Estimates for ideal, clean interfaces

Q: What does surrogate r²SCAN+rVV10 give for PdHg(110) on MoP(10-11)?
A: The work of separation is 2.6 J/m².

Q: What does surrogate r²SCAN+rVV10 give for Ga(001) on KInTe$_2$(100) (remark: this method failed a lab check: work of separation)?
A: The work of separation is 0.5 J/m².